LiBa$_{24}$Sb$_{6}$I$_{29}$ (Cm) / ML-r²SCAN / transverse sound speed 1.4 km/s
Lu6Sc3O2 (I4/mmm) / ML-r²SCAN / transverse sound speed 2.3 km/s
BaPt$_{4}$Al$_{6}$ (R-3m) / ML-r²SCAN / transverse sound speed 2.5 km/s
ordered SrRh$_{2}$In$_{0.5}$Ga$_{1.5}$ (P-4m2) / ML-r²SCAN / transverse sound speed 2.1 km/s
Ba$_{4}$Sr$_{4}$Sn$_{3}$Bi$_{3}$Pd$_{4}$ (C2/m) / ML-r²SCAN / transverse sound speed 1.7 km/s
CaMg$_{4}$Zn$_{3}$Sn$_{5}$Pd (Pmm2) / ML-r²SCAN / transverse sound speed 2.0 km/s
YCa2LaZn (P4/mmm) / ML-r²SCAN / transverse sound speed 2.2 km/s
Ba2RhCu (R3m) / ML-r2SCAN+rVV10 / transverse sound speed 1.13 km/s
Ag$_{2}$CuSbS$_{4}$ (I-4) / ML-r²SCAN / transverse sound speed 1.8 km/s
Ti$_{2}$Ni$_{4}$P$_{3}$ (Amm2) / ML-r²SCAN / transverse sound speed 3.7 km/s
Ba$_{2}$Sr$_{4}$Si$_{3}$O$_{12}$ (Pa-3) / ML-r²SCAN / transverse sound speed 3.2 km/s
Fe$_{3}$Pd$_{4}$Ga (P4/mmm) / ML-r²SCAN / transverse sound speed 2.4 km/s
Sc$_{2}$Zn$_{9}$Sb$_{2}$Pd$_{3}$Au (P4/mmm) / ML-r²SCAN / transverse sound speed 1.9 km/s
LuTaO4 (P2/c) / ML-r²SCAN / transverse sound speed 2.8 km/s
Mn$_{2}$Rh (Pnma) / ML-r²SCAN / transverse sound speed 2.9 km/s
MgNiZn$_{2}$ (I4/mmm) / ML-r²SCAN / transverse sound speed 2.6 km/s